Surrogate-model predictions for real and hypothetical materials (not simulated directly).

amorphous Zn51Sb38Ge11 oxide by ML-r2SCAN+rVV10 (remark: a learned potential made the glass) → Young's modulus 90 GPa
a-Al0.7Zr0.3O1.65 by ML-r2SCAN+rVV10 (remark: a learned potential made the glass) → Young's modulus 150 GPa
a-Si-H-N-C (22 at.% H, 19 at.% N and 7 at.% C, balance Si, 2.339 g/cc) by ML-r2SCAN+rVV10 (remark: a learned potential made the glass) → Young's modulus 122 GPa
Co0.54Fe0.14Si0.2B0.12 amorphous alloy by ML-r2SCAN (remark: a learned potential made the glass; the modulus is about 15% above a fully relaxed glass's) → Young's modulus 181 GPa
a-Zr0.35Si0.27N0.15H0.23 (2.214 g/cc) by ML-r2SCAN+rVV10 (remark: a learned potential made the glass) → Young's modulus 126 GPa
Zr0.6Al0.29Si0.11 amorphous alloy by ML-r2SCAN (remark: a learned potential made the glass; the modulus is about 15% above a fully relaxed glass's) → Young's modulus 112 GPa
a-Ge0.14Sb0.16Te0.48S0.22 by ML-r2SCAN+rVV10 (remark: a learned potential made the glass) → Young's modulus 19.6 GPa
Y0.68B0.32 amorphous alloy by ML-r2SCAN (remark: a learned potential made the glass; the modulus is about 15% above a fully relaxed glass's) → Young's modulus 49.7 GPa